## CaMg2 on AlGaN2(000-1)
ML-r²SCAN with HSE06 band edges results
remark: this method failed a lab check
electron Schottky barrier: 1.80 eV

## Ba1 Cd1 Ge1 S4 [Fdd2, #43]
ML-r²SCAN+rVV10 results
remark: without LO-TO splitting
top zone-centre optical mode: 415 cm^-1

## Ag3 F9 Ge1 [C2/c, #15], (111̄) face
ML-r2SCAN meta-GGA results
valence band maximum below the vacuum level: 8.07 eV

## Rb2AgTaS4 [Fddd]
ML-HSE06 hybrid DFT results
predicted E_gap: 3.50 eV

## Mg1 O2 Sr1 [P3, #143], temperature: 300
ML-r2SCAN meta-GGA results
lattice contribution to the thermal conductivity at 300 K (directional average, single isotope per element, r2SCAN + BTE): 4.4 W/(m·K)

## amorphous SiP (atomic ratio Si:P = 86:14)
ML-r²SCAN+rVV10 results
remark: a learned potential made the glass
dens.: 3.44 g cm⁻³

## Cu5 Ge1 Te1 [P4/mmm, #123]
ML-r2SCAN meta-GGA results
ωp: 5.53 eV

## Cr3 Mo1 O6 [R3̄, #148]
ML-HSE06 hybrid DFT results
high-frequency dielectric constant ε∞: 5.77

## Hf [P6₃/mmc, #194], dilute-limit Mn incorporation
ML-r2SCAN meta-GGA results
solution energy relative to the elemental solute: 0.42 eV

## Al4 Os3 Pt1 [Pmmm, #47]
ML-r2SCAN meta-GGA results
predicted E_gap: 0.00 eV

## ZnSe₀.₆₈₇₅S₀.₃₁₂₅/AlAs heterostructure, strained to GaAs (001)
ML-HSE06+SOC results
remark: this method failed a lab check
Ec(AlAs) - Ec(ZnS₀.₃₁₂₅Se₀.₆₈₇₅): 0.13 eV

## amorphous Si–Al–Ti–O–N (22.8 at.% Si, 11.2 at.% Al, 3.4 at.% Ti, 49.5 at.% O and 13.1 at.% N)
ML-r2SCAN meta-GGA results
remark: a learned potential made the glass
E_form: -2.53 eV per atom

## amorphous GaTeSeS (atomic ratio Ga:Te:Se:S = 25:61:9:5)
an ML model of a learned potential results
dens.: 5.20 g cm⁻³

## Nb(100)/ML phosphorene junction
ML-r²SCAN+rVV10 with HSE06 band edges results
remark: this method failed a lab check
electron Schottky barrier: 0.90 eV

## Al3 Eu3 Mg3 Pt3 Zn8 [P2, #3], (100) face
ML-r2SCAN meta-GGA results
vacuum work function: 3.73 eV

## Al1 Co4 Sc3 [I4/mmm, #139]
ML-r2SCAN meta-GGA results
G-modulus: 79 GPa